Within ML-r2SCAN+rVV10, monoclinic Ba₂CdTe₄ in Pc is found to have a shear modulus of 15.0 GPa.

a Hf₅Sn₃ contact to diamond(110) was studied in ML-DFT-r2SCAN, where its interface energy equals 3.13 J/m².